## crystalline HfNb–a-ZrO$_{2}$ interface, with 2 interfacial O atoms per nm²
ML-r²SCAN results
remark: a learned potential made the glass
unrelaxed work of separation: 3.89 J/m²

## crystalline MoNb on amorphous Al2O3
ML-r²SCAN results
remark: a learned potential made the glass
unrelaxed work of separation: 2.50 J/m²

## Ti$_{3}$In–a-HfO$_{2}$ interface
ML-r²SCAN results
remark: a learned potential made the glass
unrelaxed work of separation: 2.86 J/m²

## Ni3Cu on amorphous ZrO2
ML-r²SCAN results
remark: a learned potential made the glass
unrelaxed work of separation: 1.77 J/m²

## Nb$_{3}$Mo–a-HfSiO$_{4}$ interface
ML-r²SCAN results
remark: a learned potential made the glass
unrelaxed work of separation: 2.03 J/m²

## Ni3Ru on amorphous ZrO2
ML-r²SCAN results
remark: a learned potential made the glass
unrelaxed work of separation: 1.98 J/m²

## crystalline Cr$_{3}$Hf–a-HfSiO$_{4}$ interface
ML-r²SCAN results
remark: a learned potential made the glass
unrelaxed work of separation: 2.85 J/m²

## crystalline Re$_{3}$W–a-ZrO$_{2}$ interface
ML-r²SCAN results
remark: a learned potential made the glass
unrelaxed work of separation: 2.63 J/m²

## crystalline TiTc–a-HfO$_{2}$ interface, with 4.5 interfacial O atoms per nm²
ML-r²SCAN results
remark: a learned potential made the glass
unrelaxed work of separation: 3.58 J/m²

## crystalline W$_{3}$YN$_{4}$–a-ZrO$_{2}$ interface
ML-r²SCAN results
remark: a learned potential made the glass
unrelaxed work of separation: 2.28 J/m²

## Pd$_{3}$Mn–a-ZrO$_{2}$ interface
ML-r²SCAN results
remark: a learned potential made the glass
unrelaxed work of separation: 1.30 J/m²

## largely disordered Al$_{3}$Sn–a-HfO$_{2}$ interface
ML-r²SCAN results
remark: a learned potential made the glass
unrelaxed work of separation: 1.84 J/m²

## Os$_{3}$Ta–a-HfO$_{2}$ interface, with 2 interfacial O atoms per nm²
ML-r²SCAN results
remark: a learned potential made the glass
unrelaxed work of separation: 2.94 J/m²

## Ir$_{3}$Ni–a-HfO$_{2}$ interface
ML-r²SCAN results
remark: a learned potential made the glass
unrelaxed work of separation: 1.93 J/m²

## crystalline NbTa–a-HfO$_{2}$ interface, with 4.5 interfacial O atoms per nm²
ML-r²SCAN results
remark: a learned potential made the glass
unrelaxed work of separation: 3.00 J/m²

## crystalline Sc$_{3}$Hf–a-ZrO$_{2}$ interface, with 2 interfacial O atoms per nm²
ML-r²SCAN results
remark: a learned potential made the glass
unrelaxed work of separation: 5.01 J/m²

## Pt3Rh on amorphous Al2O3
ML-r²SCAN results
remark: a learned potential made the glass
unrelaxed work of separation: 1.23 J/m²

## largely disordered Sc$_{3}$Ir–a-Al$_{2}$O$_{3}$ interface
ML-r²SCAN results
remark: a learned potential made the glass
unrelaxed work of separation: 4.26 J/m²

## SnBe–a-HfSiO$_{4}$ interface
ML-r²SCAN results
remark: a learned potential made the glass
unrelaxed work of separation: 0.96 J/m²

## NbW–a-Al$_{2}$O$_{3}$ interface, with 4.5 interfacial O atoms per nm²
ML-r²SCAN results
remark: a learned potential made the glass
unrelaxed work of separation: 2.40 J/m²

## largely disordered CaTi–a-Al$_{2}$O$_{3}$ interface, with 4.5 interfacial O atoms per nm²
ML-r²SCAN results
remark: a learned potential made the glass
unrelaxed work of separation: 3.14 J/m²

## Al$_{3}$Pt–a-SiO$_{2}$ interface
ML-r²SCAN results
remark: a learned potential made the glass
unrelaxed work of separation: 0.90 J/m²

## largely disordered PtY–a-ZrO$_{2}$ interface
ML-r²SCAN results
remark: a learned potential made the glass
unrelaxed work of separation: 4.14 J/m²

## SbTa–a-HfSiO$_{4}$ interface
ML-r²SCAN results
remark: a learned potential made the glass
unrelaxed work of separation: 0.15 J/m²

## Pt$_{3}$Zn–a-ZrO$_{2}$ interface
ML-r²SCAN results
remark: a learned potential made the glass
unrelaxed work of separation: 1.53 J/m²

## Hf$_{3}$Al–a-HfO$_{2}$ interface
ML-r²SCAN results
remark: a learned potential made the glass
unrelaxed work of separation: 3.51 J/m²

## crystalline Zr$_{3}$MoC$_{4}$–a-ZrO$_{2}$ interface, with 2 interfacial O atoms per nm²
ML-r²SCAN results
remark: a learned potential made the glass
unrelaxed work of separation: 4.08 J/m²

## Cr$_{3}$V–a-ZrO$_{2}$ interface, with 7 interfacial O atoms per nm²
ML-r²SCAN results
remark: a learned potential made the glass
unrelaxed work of separation: 3.09 J/m²

## crystalline Ta3ZrN4 on amorphous Al2O3 with 4.5 O/nm² between them
ML-r²SCAN results
remark: a learned potential made the glass
unrelaxed work of separation: 4.15 J/m²

## crystalline SrBeC2 on amorphous ZrO2
ML-r²SCAN results
remark: a learned potential made the glass
unrelaxed work of separation: 2.84 J/m²

## largely disordered Zr$_{3}$Nb–a-ZrO$_{2}$ interface, with 4.5 interfacial O atoms per nm²
ML-r²SCAN results
remark: a learned potential made the glass
unrelaxed work of separation: 3.77 J/m²

## crystalline TiAlN$_{2}$–a-Al$_{2}$O$_{3}$ interface
ML-r²SCAN results
remark: a learned potential made the glass
unrelaxed work of separation: 1.66 J/m²